Crystal; Space group; Case; Method; Remark; E_CBM - E(0/-) [eV]
GeCuZnMnTe₄; I4̄; lithium replacing zinc; ML-HSE06; further charges may be stable; 0.61
LiGeSiAs3; Cm; Sb on Ge's site; ML-HSE06; further charges may be stable; 0.01